Surrogate-model predictions

When a complex of a Se-on-Si substitution and a vacant Si site in zinc-blende silicon carbide is calculated with estimated HSE06 (remark: shallow levels aren't counted), the (+1/+2) thermodynamic transition level above the valence band edge is 0.12 eV.
When a complex of a P-on-O substitution and a Si-on-Hf substitution in monoclinic hafnium dioxide (P2_1/c, monoclinic) is calculated with ML-HSE06 (remark: shallow levels aren't counted), the (-3/-1) thermodynamic transition level above the valence band edge is 5.56 eV.